Estimates for ideal, clean interfaces

We ran ML-r²SCAN+rVV10 on Pm-3m HoHg(110) on Fm-3m BaS(100) (remark: this method failed a lab check: work of separation) and found that its work of separation per unit area is 0.87 J/m².
We ran ML-r²SCAN+rVV10 on P63/mmc VP(10-10) on Fm-3m InTe(111) and found that its work of separation per unit area is 1.1 J/m².
When orthorhombic platinum monogermanide (101) deposited on tetragonal dititanium nitride (111) is calculated with ML-r²SCAN+rVV10, the work of separation per unit area is 3.73 J/m².
When lead(111) on top of titanium disilicide (111) (C49 structure) is calculated with ML-r²SCAN+rVV10 (remark: this method has passed no lab check, and failed one on pairs that react), the interface separation energy is 1.14 J/m².
We ran ML-r²SCAN+rVV10 on cubic neodymium hexaboride (111) deposited on hexagonal vanadium aluminum carbide (0001) and found that its work of separation per unit area is 3.98 J/m².
We ran ML-r²SCAN+rVV10 on B35 CoSn(0001) deposited on rhombohedral ferric oxide (0001) (remark: this method failed a lab check: work of separation) and found that its work of separation per unit area is 1.94 J/m².
We ran ML-r²SCAN+rVV10 on orthorhombic dinickel silicide (001) deposited on tetragonal Ir3Si(001) and found that its work of separation per unit area is 4.75 J/m².
When tetragonal Zr3Te(100) deposited on cubic copper tantalum selenide (100) is calculated with ML-r²SCAN+rVV10 (remark: this method failed a lab check: work of separation), the work of separation per unit area is 1.66 J/m².
We ran ML-r²SCAN+rVV10 on Fd-3m ZrMo2(111) on Fd-3m NdPt2(111) and found that its work of separation per unit area is 4.98 J/m².
We ran ML-r²SCAN+rVV10 on orthorhombic calcium stannate (100) deposited on orthorhombic lanthanum scandate (100) and found that its work of separation per unit area is 3.09 J/m².
We ran ML-r²SCAN+rVV10 on β-Ta2N(10-10) deposited on cubic iron rhodium (110) and found that its work of separation per unit area is 3.77 J/m².
We ran ML-r²SCAN+rVV10 on tantalum(110) on top of rhodium silicide (110) (FeSi type) (remark: this method has passed no lab check, and failed one on pairs that react) and found that its interface separation energy is 4.2 J/m².
When orthorhombic Sr3Sn2O7(100) deposited on sulvanite-type copper tantalum telluride (100) is calculated with ML-r²SCAN+rVV10, the work of separation per unit area is 0.78 J/m².
When CuAu(101) on top of yttrium oxide (110) (bixbyite type) is calculated with ML-r²SCAN+rVV10 (remark: this method failed a lab check: a work of adhesion's change between two substrates), the interface separation energy is 1.04 J/m².
When cubic lanthanum monoselenide (100) deposited on tetragonal InGaAs2(100) [zincblende (110)] is calculated with ML-r²SCAN+rVV10 (remark: this method failed a lab check: work of separation), the work of separation per unit area is 1.14 J/m².
When Fm-3m Yb(100) on Pm-3m MgAg(110) is calculated with ML-r²SCAN+rVV10, the work of separation per unit area is 1.73 J/m².
We ran ML-r²SCAN+rVV10 on rhombohedral trinickel diselenide (10-11) deposited on cubic strontium titanate (100) (remark: this method failed a lab check: work of separation) and found that its work of separation per unit area is 0.8 J/m².
We ran ML-r²SCAN+rVV10 on bcc chromium(110) deposited on cubic barium fluoride (111) (remark: this method failed a lab check: work of separation) and found that its work of separation per unit area is 0.66 J/m².
We ran ML-r²SCAN+rVV10 on α-B6O(0001) deposited on hexagonal molybdenum disulfide (0001) and found that its work of separation per unit area is 0.76 J/m².
We ran ML-r²SCAN+rVV10 on tetragonal NbPd3(001) deposited on trigonal AgScSe2(10-14) (remark: this method failed a lab check: work of separation) and found that its work of separation per unit area is 2.06 J/m².
We ran ML-r²SCAN+rVV10 on α-Ti3SiC2(10-12) deposited on cubic boron phosphide (110) (remark: this method failed a lab check: work of separation) and found that its work of separation per unit area is 2.6 J/m².
We ran ML-r²SCAN+rVV10 on cubic hafnium nitride (100) deposited on trigonal germanium dioxide (10-11) (remark: this method failed a lab check: work of separation) and found that its work of separation per unit area is 2.99 J/m².
We ran ML-r²SCAN+rVV10 on P63/mmc InSe(0001) on C2/m BiSe2(10-1) and found that its work of separation per unit area is 0.21 J/m².
We ran ML-r²SCAN+rVV10 on Fm-3m Au(111) on Fd-3m LaPt2(100) and found that its work of separation per unit area is 2.44 J/m².
We ran ML-r²SCAN+rVV10 on Im-3m Ta(110) on I-42m V3S(110) and found that its work of separation per unit area is 4.06 J/m².
When trigonal Sm2O2Se(01-11) deposited on monoclinic arsenic telluride (001) is calculated with ML-r²SCAN+rVV10, the work of separation per unit area is 0.37 J/m².
When cubic MgAu(111) deposited on face-centered cubic platinum(111) is calculated with ML-r²SCAN+rVV10, the work of separation per unit area is 3.15 J/m².
When rhombohedral antimony(0001) deposited on tetragonal barium peroxide (001) is calculated with ML-r²SCAN+rVV10 (remark: this method failed a lab check: work of separation), the work of separation per unit area is 0.39 J/m².
When body-centered cubic tungsten(100) deposited on cubic magnesium silicide (111) is calculated with ML-r²SCAN+rVV10 (remark: this method failed a lab check: work of separation), the work of separation per unit area is 3.23 J/m².
We ran ML-r²SCAN+rVV10 on tetragonal pentaniobium trisilicide (100) deposited on cubic YZn(100) and found that its work of separation per unit area is 3.21 J/m².
We ran ML-r²SCAN+rVV10 on potassium(110) on top of Zr-terminated calcium zirconate (010) (orthorhombic perovskite type) (remark: this method failed a lab check: a work of adhesion's change between two substrates) and found that its interface separation energy is 0.62 J/m².
We ran ML-r²SCAN+rVV10 on B2 SmRh(100) deposited on tetragonal zinc germanium arsenide (110) (remark: this method failed a lab check: work of separation) and found that its work of separation per unit area is 2.65 J/m².